Machine-learning estimates, not calculations

ML-predicted r2SCAN+rVV10 run on Na(110) on ZrO2-terminated BaZrO3(001) (remark: this method failed a lab check: a work of adhesion's change between two substrates) finished: work of separation = 0.69 J/m²
ML-predicted r2SCAN+rVV10 run on Ni3Si(111) (Pm-3m)/RbSmS2(0001) (R-3m) interface (remark: this method failed a lab check: work of separation) finished: work of separation = 0.4 J/m²
ML-predicted r2SCAN+rVV10 run on YH2(110) (Fm-3m)/Ni3Se2(10-11) (R32) interface finished: work of separation = 1.64 J/m²
ML-predicted r2SCAN+rVV10 run on CuZn(110) on N-ended TaN(10−12) (tungsten carbide structure) (remark: this method has passed no lab check, and failed one on pairs that react) finished: work of separation = 1.76 J/m²
ML-predicted r2SCAN+rVV10 run on Au(111) on La-terminated La2SiO5(010) (remark: this method failed a lab check: a work of adhesion's change between two substrates) finished: work of separation = 0.88 J/m²
ML-predicted r2SCAN+rVV10 run on Pb(001) on V-ended V3Si(001) (A15 structure) (remark: this method has passed no lab check, and failed one on pairs that react) finished: work of separation = 2.03 J/m²
ML-predicted r2SCAN+rVV10 run on Au(100) (Fm-3m)/Lu2O3(110) (Ia-3) interface (remark: this method failed a lab check: work of separation) finished: work of separation = 1.12 J/m²
ML-predicted r2SCAN+rVV10 run on Cmcm Hf3AlN(010) on P42/nmc ZrO2(100) (remark: this method failed a lab check: work of separation) finished: work of separation = 2.28 J/m²
ML-predicted r2SCAN+rVV10 run on Pt(001) on MoB2(01−12) (remark: this method has passed no lab check, and failed one on pairs that react) finished: work of separation = 4.53 J/m²
ML-predicted r2SCAN+rVV10 run on Pm-3m VRh3(110) on C2/m Pt3Si(110) finished: work of separation = 4.34 J/m²
ML-predicted r2SCAN+rVV10 run on Pm-3m FeRh(110) on Pm-3m VIr3(110) finished: work of separation = 5.06 J/m²
ML-predicted r2SCAN+rVV10 run on NbGa3(112) (I4/mmm)/Dy(10-11) (P63/mmc) interface finished: work of separation = 2.72 J/m²